Estimates for ideal, clean interfaces

compound & functional & remark & W$_{sep}$ [J m⁻²] \\
\hline
monoclinic Lu$_{2}$Si$_{2}$O$_{7}$(010) deposited on tetragonal GeO$_{2}$(100) & ML-estimated r2SCAN+rVV10 & - & 0.64 \\
cubic Co(100) deposited on cubic Al(110) & ML-estimated r2SCAN+rVV10 & - & 3.9 \\
rhombohedral LiPb(11-20) deposited on monoclinic NbTe$_{2}$(10-1) & ML-estimated r2SCAN+rVV10 & - & 0.48 \\
hexagonal Zr(0001) deposited on rhombohedral KLaTe$_{2}$(0001) & ML-estimated r2SCAN+rVV10 & this method failed a lab check: work of separation & 0.47 \\
Fm-3m NbN(100) on Pm-3m BaSnO3(100) & ML-estimated r2SCAN+rVV10 & this method failed a lab check: work of separation & 2.21 \\
Be(0001) on Mo2N(001) (anti-anatase structure) & ML-estimated r2SCAN+rVV10 & this method has passed no lab check, and failed one on pairs that react & 3.27 \\
hexagonal MoN(10-10) deposited on cubic TmTl(100) & ML-estimated r2SCAN+rVV10 & - & 3.52 \\
hexagonal NbN(10-10) deposited on hexagonal Tm(0001) & ML-estimated r2SCAN+rVV10 & - & 3.91 \\
orthorhombic BiTaO4(010) deposited on rhombohedral LiCoO2(10-14) & ML-estimated r2SCAN+rVV10 & - & 0.47 \\
V-terminated V$_{2}$AlC(0001)/Ta(110) interface & ML-estimated r2SCAN+rVV10 & this method has passed no lab check, and failed one on pairs that react & 5.21 \\
Cmcm CaSO4(010) on P3221 SiO2(01-11) & ML-estimated r2SCAN+rVV10 & - & 0.77 \\
hexagonal Ta$_{2}$AlC(0001) deposited on cubic TmMg(100) & ML-estimated r2SCAN+rVV10 & - & 3.39 \\